Estimated by a model fitted to DFT

formula  functional  work of separation (WoS) [J/m^2]
P6/mmm ThIr5(10-10) on Pm-3n Nb3Sn(100)  estimated r2SCAN+rVV10  5.43